Values estimated by a neural network for real and hypothetical materials (not calculations)

## platinum(111) on top of tungsten monoboride (110)
ML-r2SCAN+rVV10 results
remark: this method failed a lab check
contact angle θ: 4 degrees

## LiAgMnI<sub>4</sub> (I-4)
ML-r2SCAN+U+rVV10 results
hole effective mass along [001]: 2.25 mₑ

## TaVSi4 (P2)
ML-r2SCAN results
shear sound velocity: 4.69 km/s

## GdBi3W2O12 (C2/c)
ML-r2SCAN with spin–orbit coupling results
spin-splitting parameter α of the conduction band: 0.0000 eV Å